Machine-learning estimates, not calculations

I41md NbP(103) on Fm-3m BaO(100) | ML-predicted r²SCAN+rVV10 (remark: this method failed a lab check: work of separation) | work of separation 0.88 J/m2